Machine-learning estimates, not calculations

A strontium–sodium defect pair (Sr_Hf–Na_i) in HfO2 (Pca21) was studied in estimated HSE06, where its binding energy (positive if they attract) (Sr_Hf(0) + Na_i(+1) → Sr_Hf–Na_i(+1)) equals 0.31 eV.
A bismuth–sodium defect pair (Bi_Si–Na_i) in Si-I was studied in ML-estimated HSE06, where its binding energy (positive if they attract) (Bi_Si(0) + Na_i(+1) → Bi_Si–Na_i(+1)) equals -0.02 eV.
Within ML-HSE06, a sodium–nickel defect pair (Na_i–Ni_i) in cubic In2O3 is found to have a binding energy (positive if they attract) (Fermi level at the conduction band's bottom) of 0.13 eV.
A chlorine–cobalt defect pair (Cl_C–Co_C) in β-SiC was studied in ML-estimated HSE06, where its binding energy (positive if they attract) (Cl_C(+1) + Co_C(-1) → Cl_C–Co_C(0)) equals 0.94 eV.
C on O's site next to interstitial O in monoclinic ZrO2 (P21/c) was studied in ML-estimated HSE06, where its binding energy (positive if they attract) (C_O(0) + O_i(-2) → C_O–O_i(-2)) equals 1.39 eV.
Within ML-predicted HSE06, a lithium–zinc defect pair (Li_Zn–Zn_i) in wurtzite ZnO (P63mc) is found to have a binding energy (positive if they attract) (Li_Zn(-1) + Zn_i(+2) → Li_Zn–Zn_i(+1)) of 2.31 eV.
A magnesium–gallium defect pair (Mg_Ga–Ga_i) in β-Ga2O3 was studied in estimated HSE06, where its binding energy (positive if they attract) (between neutral defects) equals 4.17 eV.
P on O's site next to Zn on Hf's site in HfZrO4 (Pc) (an ordered alloy) was studied in estimated HSE06, where its binding energy (positive if they attract) (P_O(+7) + Zn_Hf(-1) → P_O–Zn_Hf(+6)) equals 3.43 eV.